# A fitted model's guesses for real and hypothetical materials

formula	space group	case	functional	remark	result
monoclinic In₂MoO₄(TeO₃)₂	P2₁/c	Na in an interstitial position	ML-r2SCAN+rVV10 with HSE06 band edges	further charges may be stable	transition level ε(1+/0) measured from the VBM 3.1 eV
a-Si₀.₈Nb₀.₂O₂.₁/InGaSb₂	-	-	ML-r2SCAN with hybrid band edges	a learned potential made the glass; this method failed a lab check	band offset CBM(Si₀.₈Nb₀.₂O₂.₁) − CBM(InGaSb₂) 2.9 eV
melt-quenched amorphous Te-Ge-Se-Si (25 at.% Ge, 25 at.% Se and 19 at.% Si, balance Te)	-	-	ML-r2SCAN with HSE06's shift	a learned potential made the glass; this method failed a lab check	estimated optical band gap (Tauc) 1.0 eV
Cs24Y7ScTe24	C2/m	(110) surface, from the bulk band edges	ML-r²SCAN	-	ionization energy 3.7 eV
hexagonal Cd₃Ag₇B₁₂(10-10) surface	P-6m2	-	ML-r²SCAN	-	γ_surf 1.0 J m-2
GaAs0.5625Sb0.4375/GaAs0.625Sb0.375 on GaAs(001)	-	-	ML-HSE06 with spin–orbit coupling	this method failed a lab check	band offset VBM(GaAs₀.₅₆₂₅Sb₀.₄₃₇₅) − VBM(GaAs₀.₆₂₅Sb₀.₃₇₅) 0.0 eV
MgF₂(110) covered by Ce(001)	-	-	ML-r2SCAN+rVV10 with HSE06 band edges	-	Schottky barrier Φn 1.9 eV
triclinic Na₆MgZr₃Si₂O₈(AsO₄)₄	P1	-	ML-r2SCAN+rVV10	-	rigidity modulus 45 GPa